{"formula": "C₁₀H₇BrN₂O₂", "sg": "P2₁, monoclinic", "xc": "ML-r2SCAN+rVV10", "E(VB) − E(VB−1) [eV]": 0.00}